cubic CuI (111)A/trigonal Te (10-10) heterojunction by ML-r2SCAN+rVV10 with HSE06 band edges => valence band offset ΔEv (positive if lower in Te) -0.12 eV
LaU2H15C11O16 (P1), (12-2) face by ML-r2SCAN meta-GGA => ionization energy 5.83 eV
YI3 (R-3) by ML-r2SCAN+U+rVV10 and HSE06 => ε(0) 6.8
monolayer BiOI contacted by Au (111) by ML-r2SCAN+rVV10 with HSE06 band edges (remark: this method failed a lab check) => Schottky barrier to the conduction band -0.23 eV